Machine-learning estimates, not calculations

Compound & Space group & Case & Method & Remark & Result \\
\hline
ordered Hf0.5Zr0.5O2 & Pc, no. 7 & Be-F pair (Be_Zr–F_O), ordered alloy structure & surrogate DFT-HSE06 & - & binding energy Eb for Be_Zr⁰ + F_O⁺¹ ⇌ (Be_Zr-F_O)⁺¹ (isolated defects minus complex) 0.71 eV \\
germanium & - & Si-N pair (Si_Ge–N_i) & ML-predicted DFT-HSE06 & - & binding energy Eb for Fermi level at the conduction band minimum (isolated defects minus complex) 0.54 eV \\
gallium mononitride & - & Si-vacancy pair (Si_N–Vac_N) & ML-DFT-HSE06 & - & binding energy Eb for Fermi level at the conduction band minimum (isolated defects minus complex) 0.87 eV \\
GaP & F-43m & Ba migration by the vacancy mechanism, zinc-blende, on Ga's site, paired with a vacancy of Ga, charge -4 & ML-predicted DFT-HSE06 & - & migration barrier 2.49 eV \\
theta-Al2O3 & C2/m & P on O's site next to Se on O's site & ML-DFT-HSE06 & shallow levels aren't counted & (+4/+3) level's depth below the conduction band minimum 6.33 eV \\
tetragonal strontium titanium trioxide & I4/mcm, no. 140 & diffusion of interstitial P, q = +3 & ML-predicted DFT-r2SCAN & - & migration barrier 1.21 eV \\
monoclinic hafnium(IV) oxide & P21/c, no. 14 & Ta-Te pair (Ta_Hf–Te_O) & ML-predicted DFT-HSE06 & - & binding energy Eb for Ta_Hf⁺¹ + Te_O⁰ ⇌ (Ta_Hf-Te_O)⁺¹ (isolated defects minus complex) 0.4 eV \\
gallium monoarsenide & - & Cl-O pair (Cl_As–O_As) & estimated DFT-HSE06 & - & binding energy Eb for Cl_As⁺¹ + O_As⁻¹ ⇌ (Cl_As-O_As)⁰ (isolated defects minus complex) 0.95 eV \\
zinc monoxide & - & P-N pair (P_O–N_i) & surrogate DFT-HSE06 & - & binding energy Eb for P_O⁰ + N_i⁰ ⇌ (P_O-N_i)⁰ (isolated defects minus complex) 1.36 eV \\
beta-gallium sesquioxide & - & Re-Cr pair (Re_Ga–Cr_i) & surrogate DFT-HSE06 & - & binding energy Eb for Fermi level at the conduction band minimum (isolated defects minus complex) 0.83 eV \\
indium monophosphide & - & Te-vacancy pair (Te_P–Vac_P) & ML-DFT-HSE06 & shallow levels aren't counted & (+2/0) level relative to the valence band maximum 0.81 eV \\
3C-SiC & F-43m & Au on C's site next to S on C's site & estimated DFT-HSE06 & - & binding energy Eb for Fermi level at the valence band maximum (isolated defects minus complex) -0.69 eV \\